Values estimated by a neural network for known or invented materials:

Compound	Space group	Functional	ħω_p [eV]
YTaC$_{2}$	Pnma	ML-r2SCAN	2.6
Ba$_{4}$ZnIn$_{2}$Ga	Amm2	ML-r2SCAN	2.0
Ba$_{2}$Pt$_{6}$SiB	R$\bar{3}$m	ML-r2SCAN	3.3
LiMg$_{2}$Nb$_{2}$Zn$_{10}$Ag$_{11}$	Cmmm	ML-r2SCAN	4.2